Machine-learning estimates, not calculations

1. MnPS₃ (001) (C2/m)/TcP₃ (100) (Pnma) junction: ML-r2SCAN+rVV10 work of separation 0.34 J/m²
2. F-43m GaAs(110) on I4/mcm AgAuF4(110): ML-r2SCAN+rVV10 work of separation 0.78 J/m²
3. NbTe₄ (110) (P4/mcc)/Pt₅Se₄ (001) (P2₁/c) junction: ML-r2SCAN+rVV10 work of separation 0.53 J/m²
4. Ca₄Sb₂O (001) (I4/mmm)/BAsO₄ (100) (I-4) junction: ML-r2SCAN+rVV10 work of separation 0.64 J/m²
5. Im-3m Nb(100) on I41md NbP(001): ML-r2SCAN+rVV10 work of separation 6.1 J/m²
6. P63/mmc PdTe(10-10) on Pnma CaZrO3(001): ML-r2SCAN+rVV10 (remark: this method failed a lab check: work of separation) work of separation 0.59 J/m²
7. Re (0001) deposited on corundum-type In₂O₃ (11−20): ML-r2SCAN+rVV10 (remark: this method failed a lab check: a work of adhesion's change between two substrates) work of separation 2.46 J/m²
8. MgB₂ (10-11) (P6/mmm)/TbNiSb (110) (F-43m) junction: ML-r2SCAN+rVV10 (remark: this method failed a lab check: work of separation) work of separation 2.01 J/m²
9. AlB₂ (10-12) (P6/mmm)/BiInO₃ (110) (Pna2₁) junction: ML-r2SCAN+rVV10 (remark: this method failed a lab check: work of separation) work of separation 1.41 J/m²
10. CaZn₂As₂ (10-11) (P-3m1)/SrZn₂P₂ (10-11) (P-3m1) junction: ML-r2SCAN+rVV10 work of separation 1.22 J/m²
11. TiN (001) deposited on corundum-type Ga₂O₃ (11−20): ML-r2SCAN+rVV10 (remark: this method failed a lab check: a work of adhesion's change between two substrates) work of separation 1.61 J/m²
12. Al₅C₃N (0001) (P6₃/mmc)/ZnTe (110) (F-43m) junction: ML-r2SCAN+rVV10 work of separation 0.29 J/m²